1. W5Li7O16 (Pmmn): ML-hybrid DFT (HSE06) predicted band gap 0.85 eV
2. CsRbNa2Cu4I8 (I222): ML-hybrid DFT (HSE06) predicted band gap 3.54 eV
3. Tl2Cr3Se6 (C2/m): ML-hybrid DFT (HSE06) predicted band gap 0.00 eV
4. AlHg2KTe4 (P3_121): ML-hybrid DFT (HSE06) predicted band gap 1.73 eV
5. GaLiRb2CsH4I2 (R3): ML-hybrid DFT (HSE06) predicted band gap 3.83 eV
6. MnSc2CeN3O9 (P1): ML-DD-r2SCANH with spin-orbit coupling predicted band gap 3.42 eV
7. Au3Pt6AlSc (P-62c): ML-hybrid DFT (HSE06) predicted band gap 0.00 eV
8. Sn2CaLi2Te4 (R-3m): ML-hybrid DFT (HSE06) predicted band gap 1.62 eV
9. AlInRaSe4 (P4/nbm): ML-hybrid DFT (HSE06) predicted band gap 2.83 eV
10. CdZn2PrPO3 (P2_1): ML-hybrid DFT (HSE06) (remark: 4f levels left out) predicted band gap 1.73 eV
11. Ni3Co4Sb (Pmma): ML-hybrid DFT (HSE06) predicted band gap 0.00 eV
12. VNb2Ba4O12 (P4_2/mmc): ML-hybrid DFT (HSE06) predicted band gap 0.00 eV
13. Nb4Ra3O13 (C2/c): ML-GW (G₀W₀@r2SCAN) predicted band gap 6.41 eV
14. Pd2BiLiO4 (P4/nmm): ML-hybrid DFT (HSE06) predicted band gap 1.60 eV
15. WSeO (P-6m2): ML-G0W0 with spin-orbit coupling predicted band gap 1.05 eV
16. Ga7Na16TlB8O32 (I-4): ML-evGW0 predicted band gap 5.72 eV
17. Ba3Sb16PdRh4Au3 (P-4m2): ML-hybrid DFT (HSE06) predicted band gap 0.00 eV
18. LuNaF4 (P4/nbm): ML-hybrid DFT (HSE06) predicted band gap 9.18 eV
19. Ti2ZrHf3N6 (R-3m): ML-hybrid DFT (HSE06) predicted band gap 0.00 eV
20. HgCu2GeTe3Se (Cm): ML-hybrid DFT (HSE06) predicted band gap 0.30 eV
21. Cs2LiCrH6 (Fm-3m): ML-hybrid DFT (HSE06) predicted band gap 4.64 eV
22. MgTl3O2 (C2/m): ML-hybrid DFT (HSE06) predicted band gap 0.07 eV
23. Bi7H2O7F5 (P-1): ML-hybrid DFT (HSE06) predicted band gap 4.18 eV
24. Ta3NaO8 (Pm-3m): ML-DD-r2SCANH with spin-orbit coupling predicted band gap 4.47 eV
25. TcIrMg2O6 (R3): ML-hybrid DFT (HSE06) predicted band gap 1.54 eV
26. Na14Sn5Ru7O43 (Pc): ML-GW (G₀W₀@r2SCAN) predicted band gap 1.20 eV
27. Tl3Zr16RbO20 (P2_1/c): ML-hybrid DFT (HSE06) predicted band gap 0.00 eV
28. LuZnON (Pmn2_1): ML-hybrid DFT (HSE06) predicted band gap 2.75 eV
29. ScCLi2Sb2 (Pmn2_1): ML-hybrid DFT (HSE06) predicted band gap 0.00 eV
30. Ru2CuBaO8 (P-4m2): ML-hybrid DFT (HSE06) predicted band gap 0.86 eV
31. Mn3SiS2Cl6 (C2): ML-hybrid DFT (HSE06) predicted band gap 3.96 eV
32. NaBrCl (Cm): ML-hybrid DFT (HSE06) predicted band gap 3.03 eV